## ScCoGa5 [P4/mmm]
ML-r2SCAN results
vibrational free energy (600 K): -151 meV/atom